Q: What does ML-r2SCAN meta-GGA give for InAlSeO6 (space group P-31c) (at T = 300 K)?
A: The phonon frequency below which 50% of the heat is carried is 83.4 cm⁻¹.